Output of a DFT surrogate for materials that may not exist

With ML-r2SCAN with HSE06 band edges, we obtain for the nitrogen vacancy in scandium molybdenum nitride ScMoN3 (space group C2/m) (remark: further charges may be stable) a trap level Et − Ev (+1/0) of 1.9 eV.
Calculations on the selenium vacancy in Sn2CuAl4YTe8Se2 (space group P-1) with ML-DFT-HSE06 (remark: further charges may be stable) yield a trap level Et − Ev (+1/0) of 0.6 eV.
With ML-r2SCAN with HSE06 band edges, we obtain for a copper-on-lithium substitution in α-lithium orthoborate (remark: further charges may be stable) a trap level Et − Ev (+1/0) of 2.4 eV.
With ML-DD-RSH-CAM, we obtain for the arsenic vacancy in In2ZnGeAs4 (space group I-42m) (remark: further charges may be stable) a trap level Et − Ev (+1/0) of 0.6 eV.
With ML-DFT-HSE06, we obtain for antisite platinum on the cesium sublattice in cesium platinum oxide CsPtO2 (space group Cmcm) (remark: further charges may be stable) a trap level Et − Ev (+1/0) of 0.6 eV.
With ML-DFT-HSE06, we obtain for a hydrogen interstitial defect in ordered SrS0.5Se0.5 (space group I-42d) (remark: further charges may be stable) a trap level Et − Ev (+1/0) of 2.1 eV.
Calculations on a nickel-on-copper substitution in Cu2SrGeS4 (space group P3221) with ML-DFT-HSE06 (remark: further charges may be stable) yield a trap level Et − Ev (+1/0) of 0.8 eV.
With ML-DD-RSH-CAM, we obtain for a hydrogen interstitial defect in bismuth indium sulfide BiIn3S4 (space group Cc) (remark: further charges may be stable) a trap level Et − Ev (+1/0) of 1.2 eV.
With ML-DFT-HSE06, we obtain for a lithium interstitial defect in SiC (silicon carbide) (space group P63mc) (remark: further charges may be stable) a trap level Et − Ev (+1/0) of 3.0 eV.
With ML-r2SCAN with HSE06 band edges, we obtain for a nitrogen interstitial in MgSnN2 (magnesium tin nitride) (space group Fd-3m) (remark: further charges may be stable) a trap level Et − Ev (+1/0) of 1.7 eV.
Calculations on interstitial Zn in KZnPO4 (space group P21/c) with ML-DFT-HSE06 (remark: further charges may be stable) yield a trap level Et − Ev (+1/0) of 3.2 eV.
With ML-DFT-HSE06, we obtain for antisite chlorine on the selenium sublattice in Bi2LiSe3Cl (space group P21/m) (remark: further charges may be stable) a trap level Et − Ev (+1/0) of 1.5 eV.